Estimated by a model fitted to DFT

Ir(111)/ZrN(110) stack by estimated r2SCAN+rVV10 (remark: this method has passed no lab check, and failed one on pairs that react) → work of separation 3.9 J/m²
cubic SrPd2(100) grown on B2 NdZn(100) by estimated r2SCAN+rVV10 → work of separation 2.6 J/m²
P-3m1 CaMg2Sb2(0001) on R-3m KLaTe2(0001) by estimated r2SCAN+rVV10 → work of separation 0.5 J/m²
cubic PbF2(110) grown on orthorhombic Sr2In2O5(100) by estimated r2SCAN+rVV10 → work of separation 1.7 J/m²
tetragonal Sn(100) grown on wurtz-stannite AgCd2GaS4(100) by estimated r2SCAN+rVV10 (remark: this method failed a lab check: work of separation) → work of separation 0.7 J/m²
Fm-3m AgBr(111) on Pm-3m CsCl(110) by estimated r2SCAN+rVV10 → work of separation 0.4 J/m²
Ce(111)/Pt-terminated PtCoO2(0001) stack by estimated r2SCAN+rVV10 (remark: this method has passed no lab check, and failed one on pairs that react) → work of separation 5.6 J/m²
Fm-3m MgS(100) on Fm-3m CaS(100) by estimated r2SCAN+rVV10 → work of separation 0.4 J/m²
tetragonal TaRu(111) grown on hexagonal SrAgP(0001) by estimated r2SCAN+rVV10 (remark: this method failed a lab check: work of separation) → work of separation 3.4 J/m²
cubic Ir3Ge7(110) grown on hexagonal BaNiO3(10-10) by estimated r2SCAN+rVV10 (remark: this method failed a lab check: work of separation) → work of separation 0.8 J/m²
cubic CoSi2(111) grown on cubic HfN(100) by estimated r2SCAN+rVV10 → work of separation 2.6 J/m²
cubic YB12(110) grown on cubic Sc3InN(100) by estimated r2SCAN+rVV10 → work of separation 3.6 J/m²
hexagonal WN(10-10) grown on tetragonal CuInSe2(110) by estimated r2SCAN+rVV10 (remark: this method failed a lab check: work of separation) → work of separation 0.4 J/m²
R-3m AgScO2(0001) on P-31m BaSb2O6(11-20) by estimated r2SCAN+rVV10 → work of separation 0.9 J/m²
cubic Pd3Sn(110) grown on tetragonal W2B(001) by estimated r2SCAN+rVV10 → work of separation 4.3 J/m²
α-Tl(10-10) grown on tetragonal Nb3B2(110) by estimated r2SCAN+rVV10 → work of separation 2.3 J/m²